Crystal	Symmetry	Method	Result
Ga3AsO7	C2, No. 5	ML-r2SCAN	electronic dielectric permittivity εel (r2SCAN meta-GGA) 3.8
Cu2ZrSn2S5	C2/m, No. 12	ML-HSE06	electronic part of the relative permittivity (εel) 11
Sc8V2GaSi3O23	C2/m	ML-HSE06	electronic part of the relative permittivity (εel) 4.0
Cs3Ga2F9	P21/c, No. 14	ML-HSE06	electronic part of the relative permittivity (εel) 2.1
CoCr(PO4)2	P21/m, No. 11	ML-HSE06	electronic part of the relative permittivity (εel) 3.8
Sr2LaY3Ti2O12	Pbca, No. 61	ML-HSE06	electronic part of the relative permittivity (εel) 4.3
CsTl2(OH)3	P21/m, No. 11	ML-HSE06	electronic part of the relative permittivity (εel) 3.9
Sr4MgTeH6O7	P63mc	ML-PBE0	electronic part of the relative permittivity (εel) 3.0
SrFe2O4	Cmc21, No. 36	ML-r2SCAN+U and HSE06	electronic part of the relative permittivity (εel) 3.8
Cs3SbS4	Pnma	ML-HSE06, on the structure from r2SCAN+rVV10	electronic contribution to the relative permittivity at the HSE06 level 3.5
ScAl3F12	R-3c	ML-r2SCAN	electronic part of the relative permittivity (εel) 2.0
LiAgZrO3	C2/m, No. 12	ML-HSE06	electronic part of the relative permittivity (εel) 4.2